ML-r²SCAN gives CoFe5Ge3 (space group P63/mcm) an E_form of 0.03 eV/atom.
an ML model of the study of a defect (r2SCAN, against HSE06's band edges, with one trapped carrier's self-interaction removed) predicts that Zn on Tm's site in Tm2S3 (space group P21/m) (remark: further charges may be stable) has a ΔH_f of the defect at E_F = E_VBM + E_g/2 in its most favorable growth limit of 1.02 eV.
ML-r2SCAN with hybrid band edges predicts that the a-Tb0.8Sc0.2O1.5/4H-SiC insulator-semiconductor interface (remark: a learned potential made the glass; this method failed a lab check; 4f levels left out) has a conduction-band offset ΔE_c (Tb0.8Sc0.2O1.5 relative to 4H-SiC) of -0.09 eV.
ML-r²SCAN gives the (211) surface of Nb2P (space group I4/mcm) a vacuum work function of 4.22 eV.
ML-r²SCAN gives Y7InGaAu7S17 (space group C2/c) (remark: without LO-TO splitting) a highest-frequency Γ mode without LO–TO splitting of 387 cm⁻¹.
ML-r2SCAN+rVV10 predicts that the TiSi2(111) (C49 type)/Cu(111) interface (remark: this method failed a lab check) has a W_sep of 2.76 J/m².
ML-r2SCAN+rVV10 predicts that Ta2AsTe4 (space group C2/m) has a modulus of rigidity of 31.0 GPa.
ML-r2SCAN+rVV10 with HSE06 band edges predicts that a tetragonal CuInS2(101)/monoclinic V2Se9(110) heterostructure has a VBO (CuInS2 − V2Se9) of 0.08 eV.
ML-HSE06 gives substitutional arsenic on the oxygen site (As_O) in Ga5O12Y3 (space group Ia-3d) (remark: further charges may be stable) a transition level ε(+/0) measured from the VBM of 3.14 eV.
ML-r²SCAN predicts that the (100) surface of Fe2O6S (space group P42/mnm) has a valence band maximum below the vacuum level of 7.75 eV.
ML-r2SCAN with HSE06 band edges predicts that ScAs/GaN(10-10) (remark: this method failed a lab check) has a barrier height Φ_Bn of 1.00 eV.
ML-r2SCAN+rVV10 predicts that the MoSi2(110)/ML Bi2Se3 contact has a work of separation without relaxation of 1.21 J/m².